Surrogate-model predictions

surrogate hybrid DFT (HSE06) run on cubic AlAs, F–Ge complex (FAs–GeAl) (remark: shallow levels aren't counted) finished: transition level above valence band (+3/+2) = 0.22 eV
ML-hybrid DFT (HSE06) run on α-quartz SiO2 (P3221), Li on Si's site next to interstitial Li finished: binding energy (positive if they attract) (Fermi level at the conduction band's bottom) = 1.61 eV
ML-predicted hybrid DFT (HSE06) run on o-HfO₂ (Pca2₁), P–Sc complex (PHf–ScHf) finished: binding energy (positive if they attract) (P_Hf(+1) + Sc_Hf(-1) → P_Hf–Sc_Hf(0)) = 0.36 eV
ML-DFT (r2SCAN) run on SiC (P63mc), Cd migration by the vacancy mechanism, 4H, on Si's site, paired with a vacancy of Si, charge -1 finished: migration barrier = 3.67 eV
ML-hybrid DFT (HSE06) run on GaInO₄Zn (P2/m), B–Ga complex (BIn–GaZn), ordered arrangement of the alloy atoms finished: binding energy (positive if they attract) (between neutral defects) = 0.14 eV
ML-estimated hybrid DFT (HSE06) run on wurtzite OZn (P6₃mc), Mo–Sr complex (MoZn–SrZn) finished: binding energy (positive if they attract) (Mo_Zn(+3) + Sr_Zn(0) → Mo_Zn–Sr_Zn(+3)) = -0.01 eV
ML-predicted hybrid DFT (HSE06) run on c-Si, N–Co complex (N_Si–Coᵢ) finished: binding energy (positive if they attract) (N_Si(-1) + Co_i(+1) → N_Si–Co_i(0)) = 1.57 eV
ML-estimated hybrid DFT (HSE06) run on bixbyite O₃Sc₂, Ca–W complex (CaSc–WSc) finished: binding energy (positive if they attract) (Fermi level at the conduction band's bottom) = -0.41 eV
ML-DFT (r2SCAN) run on bixbyite In₂O₃, interstitial N diffusion, charge state +1 finished: migration barrier = 1.72 eV
ML-estimated hybrid DFT (HSE06) run on monoclinic Ga₂O₃, Zr–N complex (Zr_Ga–Nᵢ) finished: binding energy (positive if they attract) (Zr_Ga(+1) + N_i(+2) → Zr_Ga–N_i(+3)) = -0.98 eV
ML-hybrid DFT (HSE06) run on wurtzite GaN (P63mc), F on N's site next to interstitial N (remark: shallow levels aren't counted) finished: transition level above valence band (+2/+1) = 0.32 eV
ML-predicted hybrid DFT (HSE06) run on cubic BN, C–P complex (CB–PB) finished: binding energy (positive if they attract) (Fermi level at mid-gap) = -1.61 eV
ML-hybrid DFT (HSE06) run on w-AlN, Fe–Mg complex (FeAl–MgAl) (remark: shallow levels aren't counted) finished: transition level above valence band (-1/-2) = 3.98 eV
surrogate hybrid DFT (HSE06) run on cubic O₃Y₂, Be–N complex (BeY–NO) (remark: shallow levels aren't counted) finished: transition level below conduction band (+4/+3) = 5.08 eV
ML-estimated hybrid DFT (HSE06) run on rhombohedral perovskite AlLaO₃, Fe–Sr complex (FeLa–SrLa) (remark: shallow levels aren't counted) finished: transition level below conduction band (-2/-3) = 0.29 eV
ML-predicted hybrid DFT (HSE06) run on Ge-I, complex of substitutional C and substitutional vanadium finished: binding energy (positive if they attract) (C_Ge(0) + vanadium_Ge(+1) → C_Ge–vanadium_Ge(+1)) = 0.08 eV
ML-predicted hybrid DFT (HSE06) run on theta-Al₂O₃ (C2/m), Te–H complex (Te_O–Hᵢ) finished: binding energy (positive if they attract) (Te_O(+2) + H_i(+1) → Te_O–H_i(+3)) = -0.54 eV
ML-estimated hybrid DFT (HSE06) run on 2H-MoS₂ (P6₃/mmc), Na–Si complex (NaMo–SiMo) (remark: shallow levels aren't counted) finished: transition level above valence band (-1/-2) = 0.65 eV
ML-hybrid DFT (HSE06) run on monoclinic ZrO2 (P21/c), Ge on Zr's site next to interstitial Cl finished: binding energy (positive if they attract) (between neutral defects) = 0.75 eV
estimated hybrid DFT (HSE06) run on 2H-S₂W (P6₃/mmc), B–Ca complex (BW–CaW) (remark: shallow levels aren't counted) finished: transition level above valence band (-2/-3) = 1.34 eV
ML-hybrid DFT (HSE06) run on zinc-blende InP (F-43m), Lu–Mn complex (Lu_In–Mnᵢ) finished: binding energy (positive if they attract) (Lu_In(0) + Mn_i(+1) → Lu_In–Mn_i(+1)) = 0.2 eV
surrogate hybrid DFT (HSE06) run on bromellite (BeO), F–Y complex (FO–YBe) finished: binding energy (positive if they attract) (F_O(-2) + Y_Be(-1) → F_O–Y_Be(-3)) = 4.15 eV
surrogate hybrid DFT (HSE06) run on ordered Hf₀.₅Zr₀.₅O₂ (Pc), Sr–Ta complex (SrZr–TaHf), ordered arrangement of the alloy atoms finished: binding energy (positive if they attract) (Fermi level at mid-gap) = 0.5 eV
ML-DFT (r2SCAN) run on C (Fd-3m), La migration by the vacancy mechanism, diamond-cubic, on C's site, paired with a vacancy of C, charge +3 finished: migration barrier = 7.89 eV
ML-hybrid DFT (HSE06) run on zinc-blende AsB, N–P complex (NAs–PAs) (remark: shallow levels aren't counted) finished: transition level below conduction band (0/-1) = 0.26 eV
ML-predicted hybrid DFT (HSE06) run on rutile (O₂Ti), Mo–C complex (Mo_Ti–Cᵢ) (remark: shallow levels aren't counted) finished: transition level above valence band (0/-1) = 3 eV
ML-hybrid DFT (HSE06) run on beta-N₄Si₃ (P6₃/m), P–Zr complex (PSi–ZrSi) finished: binding energy (positive if they attract) (P_Si(-1) + Zr_Si(0) → P_Si–Zr_Si(-1)) = 1.01 eV
estimated DFT (r2SCAN) run on rock-salt MgO, interstitial C diffusion, charge state -2 finished: migration barrier = 2.14 eV
ML-estimated hybrid DFT (HSE06) run on zinc-blende ZnS (F-43m), C on S's site next to Ga on S's site finished: binding energy (positive if they attract) (between neutral defects) = 1.45 eV
ML-estimated hybrid DFT (HSE06) run on zinc-blende GaP, interstitial Sn diffusion, charge state +2 finished: migration barrier = 1.41 eV
surrogate hybrid DFT (HSE06) run on hexagonal La2O3 (P-3m1), interstitial Be next to interstitial H finished: binding energy (positive if they attract) (Be_i(0) + H_i(-1) → Be_i–H_i(-1)) = 0.16 eV